Formula	Space group	Method	ħω_p [eV]
hexagonal Nb5PdW4	P-6m2	ML-DFT (r2SCAN)	4.69
trigonal FeCoAs2	P3m1	ML-DFT (r2SCAN)	2.72
tetragonal Sc2GaAg2Sn4Au3	P4mm	ML-DFT (r2SCAN)	4.37
tetragonal BaAl3Zn7Rh13	I-42d	ML-DFT (r2SCAN)	3.36
Ca10Sb3Se3	P-62m	ML-r2SCAN+rVV10	1.02
rhombohedral PdTa	R-3m	ML-DFT (r2SCAN)	5.23
trigonal Cr3Ni2Zn2As4	P-3m1	ML-DFT (r2SCAN)	2.86
monoclinic Sc3HfRh4	Pc	ML-DFT (r2SCAN)	4.16
tetragonal ZrNb2InSi	P4/mmm	ML-DFT (r2SCAN)	3.70
orthorhombic Sr5Rh14B10	Fmmm	ML-DFT (r2SCAN)	2.82
Cr2SiTe4	I4mm	ML-DFT (r2SCAN)	1.82
orthorhombic Zr12GeAs2Pd3	Aem2	ML-DFT (r2SCAN)	2.40